Rough figures, taken from calculations and perturbed at random

Within approximate DFT-HSE06, the N–vacancy complex (N_{O}–V_{O}) in InGaZnO4 in #10 (long-range-ordered alloy) is found to have a pair binding energy (> 0 is attractive) for (N_{O}-V_{O})^{+2} formed from N_{O}^{0} + V_{O}^{+2} of -0.21 eV. Within approximate DFT-HSE06, the N–O complex (N_{Ge}–O_{i}) in diamond-cubic Ge in #227 is found to have a pair binding energy (> 0 is attractive) for (N_{Ge}-O_{i})^{-1} formed from N_{Ge}^{-1} + O_{i}^{0} of 0.65 eV. Within approximate DFT-HSE06, C on O's site next to Ti on Hf's site in monoclinic HfO2 in P21/c is found to have a (+2/−2) transition level below the conduction band of 2.51 eV. Within approximate DFT-HSE06, La on Zr's site next to Ti on Hf's site in HfZrO4 in Pc (an ordered alloy) is found to have a pair binding energy (> 0 is attractive) for (La_{Zr}-Ti_{Hf})^{-3} formed from La_{Zr}^{-1} + Ti_{Hf}^{-2} of -0.81 eV. Within approximate DFT-HSE06, the B–In complex (B_{Ga}–In_{Ga}) in cubic GaAs is found to have a pair binding energy (> 0 is attractive) for Fermi energy at mid-gap of 0.09 eV. Interstitial Co in diamond cubic Si in Fd-3m was studied in approximate DFT-HSE06, where its (+1/0) donor level above the valence band equals 1.67 eV. Within approximate DFT-HSE06, the Si–F complex (Si_{Ga}–F_{i}) in wurtzite GaN in #186 (remark: F_i can rearrange into a lower defect) is found to have a pair binding energy (> 0 is attractive) for Fermi energy at the conduction band edge of 0.24 eV. The N–Zr complex (N_{O}–Zr_{La}) in hexagonal La2O3 was studied in approximate DFT-HSE06 (remark: the host may rearrange around N_O–Zr_La(+6); N_O–Zr_La(+6) may not be converged; the host may rearrange around N_O(+5); N_O(+5) may not be converged), where its pair binding energy (> 0 is attractive) for (N_{O}-Zr_{La})^{+6} formed from N_{O}^{+5} + Zr_{La}^{+1} equals 0.49 eV. The Se–vacancy pair moving on the Si sublattice in 4H-SiC (-2 charge state) was studied in approximate DFT-r2SCAN, where its migration barrier in the (0 0 1) plane equals 5.55 eV. The C–N complex (C_{Al}–N_{O}) in alpha-Al2O3 was studied in approximate DFT-HSE06 (remark: C_Al–N_O(+4) has rearranged away from the named sites), where its (+4/0) transition level above the valence band equals 1.87 eV. Within approximate DFT-HSE06, the B–F complex (B_{Si}–F_{O}) in HfSiO4 in #141 is found to have a (+1/0) donor level below the conduction band of 7.03 eV. Within approximate DFT-r2SCAN, C migration by the interstitial mechanism in BAs in F-43m (zinc-blende, charge -2) is found to have an energy barrier for migration in at least the [0 0 1] direction of 1.46 eV. Within approximate DFT-HSE06, the Be–Ti complex (Be_{Al}–Ti_{Al}) in wurtzite AlN is found to have a pair binding energy (> 0 is attractive) for neutral pair from neutral constituents of 3.16 eV. Within approximate DFT-HSE06, W interstitial migration in wurtzite BeO (+2 charge state, unpaired electrons: 2) is found to have a migration barrier in the (0 0 1) plane of 1.73 eV. Within approximate DFT-HSE06, the O–Ti complex (O_{S}–Ti_{Mo}) in 2H-MoS2 in #194 is found to have a (0/−1) acceptor level below the conduction band of 0.64 eV. The Ga–Ga complex (Ga_{Mg}–Ga_{Mg}) in MgO in #225 was studied in approximate DFT-HSE06, where its pair binding energy (> 0 is attractive) for Fermi energy at mid-gap equals -0.63 eV. Within approximate DFT-r2SCAN, F interstitial migration in zinc-blende GaP (-1 charge state) is found to have a migration barrier for 3D diffusion of 1.53 eV. Within approximate DFT-HSE06, the Al–O complex (Al_{C}–O_{C}) in cubic diamond (C) is found to have a pair binding energy (> 0 is attractive) for (Al_{C}-O_{C})^{-1} formed from Al_{C}^{-1} + O_{C}^{0} of 4.32 eV. Within approximate DFT-r2SCAN, the Zn–vacancy pair moving on the Au sublattice in fcc Au is found to have a migration barrier for 3D diffusion of 0.66 eV. The P–P complex (P_{Te}–P_{Te}) in sphalerite ZnTe was studied in approximate DFT-HSE06, where its (+1/0) donor level above the valence band equals 0.04 eV. Within approximate DFT-HSE06, the F–H complex (F_{O}–H_{i}) in Si2N2O in #36 (remark: the host may rearrange around F_O–H_i(0)) is found to have a (0/−2) transition level above the valence band of 5.01 eV. A vacancy of Y next to interstitial H in cubic Y2O3 in Ia-3 was studied in approximate DFT-HSE06 (remark: the host may rearrange around v_Y–H_i(+2); the host may rearrange around v_Y–H_i(+1)), where its (+2/+1) double donor level above the valence band equals 0.57 eV. The P–vacancy complex (P_{Si}–V_{Ge}) in zinc-blende Si0.5Ge0.5 (long-range-ordered alloy) was studied in approximate DFT-HSE06 (remark: P_Si–v_Ge(-1) can rearrange into a lower defect; P_Si–v_Ge(-2) can rearrange into a lower defect), where its (−1/−2) double acceptor level above the valence band equals 1.25 eV. Cr migration by the interstitial mechanism in Sc2O3 in Ia-3 (bixbyite, charge +3, unpaired electrons: 3) was studied in approximate DFT-r2SCAN (remark: r2SCAN's barrier changed by -0.40 eV from the smaller supercell to the larger, so it may not be converged in the cell's size), where its migration barrier for 3D diffusion equals 1.81 eV.